Surrogate-model predictions

ML-HSE06 run on 4H-SiC (P63mc), Ge on Si's site next to Pd on C's site finished: E_bind for (Ge_Si-Pd_C)′ from Ge_Si× + Pd_C′ (> 0 is attractive) = 0.13 eV
ML-estimated HSE06 run on alpha-quartz silica, O vacancy adjacent to a K interstitial (V_O–Kᵢ) finished: E_bind for neutral pair from neutral constituents (> 0 is attractive) = 1.57 eV
surrogate HSE06 run on β-gallium oxide, substitutional B on the Ga site adjacent to substitutional Te on the O site (B_Ga–Te_O) (remark: shallow levels aren't counted) finished: (2+/0) CTL above the VBM = 1.76 eV
surrogate HSE06 run on wurtzite AlN (P63mc), Si on Al's site next to Zn on Al's site (remark: shallow levels aren't counted) finished: (+/0) CTL above the VBM = 0.41 eV
surrogate HSE06 run on cubic Sc2O3 (Ia-3), Ba on Sc's site next to interstitial Na (remark: shallow levels aren't counted) finished: (2+/+) CTL above the VBM = 0.66 eV
estimated HSE06 run on InGaZnO₄ (IGZO) (No. 10), substitutional Hf on the Zn site adjacent to substitutional Y on the In site (Hf_Zn–Y_In), alloy in an ordered configuration finished: E_bind for neutral pair from neutral constituents (> 0 is attractive) = 0.13 eV
estimated r²SCAN run on TiN (Fm-3m), Se migration by the vacancy mechanism, rock-salt, on Ti's site, paired with a vacancy of Ti finished: migration barrier = 3.91 eV
estimated HSE06 run on α-alumina (No. 167), substitutional Si on the Al site adjacent to substitutional Si on the Al site (Si_Al–Si_Al) finished: E_bind for (Si_Al-Si_Al)′′ from Si_Al′ + Si_Al′ (> 0 is attractive) = 1.38 eV
estimated HSE06 run on 2H-tungsten disulfide (No. 194), substitutional C on the S site adjacent to substitutional Se on the S site (C_S–Se_S) finished: E_bind for neutral pair from neutral constituents (> 0 is attractive) = 0.07 eV
ML-HSE06 run on zinc blende indium phosphide (No. 216), substitutional Ba on the In site adjacent to substitutional C on the P site (Ba_In–C_P) finished: E_bind for p-type limit, EF = Ev (> 0 is attractive) = 0.87 eV
ML-HSE06 run on c-indium oxide, substitutional Mg on the In site adjacent to an O interstitial (Mg_In–Oᵢ) (remark: shallow levels aren't counted) finished: (0/-) CTL above the VBM = 1.71 eV
ML-predicted HSE06 run on HfO₂ (hafnium oxide) (No. 29), hafnium divacancy (V_Hf–V_Hf) finished: E_bind for (V_Hf-V_Hf)× from V_Hf× + V_Hf× (> 0 is attractive) = 1.51 eV
estimated HSE06 run on beta-Si3N4 (P63/m), Cd on Si's site next to Lu on Si's site finished: E_bind for neutral pair from neutral constituents (> 0 is attractive) = 0.68 eV
ML-HSE06 run on zinc blende gallium phosphide, gallium divacancy (V_Ga–V_Ga) (remark: shallow levels aren't counted) finished: (0/-) CTL above the VBM = 0.52 eV
ML-predicted HSE06 run on zinc blende aluminum arsenide (No. 216), substitutional P on the Al site adjacent to substitutional Sn on the Al site (P_Al–Sn_Al) finished: E_bind for n-type limit, EF = Ec (> 0 is attractive) = 0.25 eV
ML-estimated HSE06 run on HfZrO₄ (HZO) (No. 7), substitutional Li on the Zr site adjacent to a Be interstitial (Li_Zr–Beᵢ), alloy in an ordered configuration (remark: shallow levels aren't counted) finished: (2+/+) CTL above the VBM = 0.62 eV
ML-estimated HSE06 run on rutile (titanium dioxide), substitutional Hf on the Ti site adjacent to a Ti vacancy (Hf_Ti–V_Ti) finished: E_bind for neutral pair from neutral constituents (> 0 is attractive) = -0.01 eV
estimated r²SCAN run on GaN (gallium nitride) (No. 186), interstitial Fe diffusion, wurtzite, charge state +3 finished: migration barrier = 1.51 eV
estimated HSE06 run on Si₂N₂O (disilicon dinitride oxide) (No. 36), interstitial W diffusion, orthorhombic, charge state +1 finished: migration barrier = 0.92 eV
ML-HSE06 run on BN (boron nitride) (No. 194), interstitial I diffusion, hexagonal, charge state -1 finished: migration barrier = 0.31 eV
ML-predicted HSE06 run on zinc-blende GaAs (F-43m), Se on As's site next to a vacancy of Ga finished: E_bind for (Se_As-V_Ga)′ from Se_As• + V_Ga′′ (> 0 is attractive) = 1.17 eV
surrogate HSE06 run on molybdenite (molybdenum disulfide) (No. 194), substitutional F on the S site adjacent to substitutional Ge on the Mo site (F_S–Ge_Mo) (remark: shallow levels aren't counted) finished: (-/2-) CTL above the VBM = 1.42 eV
ML-estimated HSE06 run on YF3 (Pnma), W migration by the interstitial mechanism, orthorhombic, charge +4 finished: migration barrier = 2.14 eV
ML-estimated HSE06 run on zircon-type hafnium silicate, substitutional Al on the Si site adjacent to substitutional Zn on the Si site (Al_Si–Zn_Si) finished: E_bind for (Al_Si-Zn_Si)•• from Al_Si• + Zn_Si• (> 0 is attractive) = 0.45 eV
ML-estimated HSE06 run on diamond cubic Si (Fd-3m), Cl on Si's site next to interstitial Na (remark: shallow levels aren't counted) finished: (+/0) CTL above the VBM = 0.85 eV
ML-HSE06 run on 2H-tungsten diselenide, substitutional Ga on the W site adjacent to substitutional Na on the W site (Ga_W–Na_W) (remark: shallow levels aren't counted) finished: (-/2-) CTL above the VBM = 0.7 eV
ML-HSE06 run on zinc blende boron arsenide, substitutional C on the B site adjacent to substitutional O on the As site (C_B–O_As) finished: E_bind for n-type limit, EF = Ec (> 0 is attractive) = 1.52 eV
ML-HSE06 run on cuprite cuprous oxide, substitutional Cl on the O site adjacent to substitutional S on the O site (Cl_O–S_O) finished: E_bind for (Cl_O-S_O)′ from Cl_O′ + S_O× (> 0 is attractive) = -0.07 eV
surrogate r²SCAN run on LiTaO3 (R3c), Co migration by the interstitial mechanism, rhombohedral, charge +2 finished: migration barrier = 1.69 eV
ML-estimated HSE06 run on zircon (ZrSiO₄), substitutional Ge on the Zr site adjacent to substitutional La on the Si site (Ge_Zr–La_Si) finished: E_bind for EF = Ev + Eg/2 (> 0 is attractive) = 0.89 eV
estimated HSE06 run on rhombohedral perovskite lanthanum aluminate, substitutional C on the O site adjacent to a Li interstitial (C_O–Liᵢ) finished: E_bind for (C_O-Liᵢ)× from C_O′ + Liᵢ• (> 0 is attractive) = 0.5 eV
ML-predicted HSE06 run on cubic diamond (carbon), substitutional F impurity adjacent to a substitutional Ti impurity (F_C–Ti_C) (remark: shallow levels aren't counted) finished: (2+/+) CTL above the VBM = 0.8 eV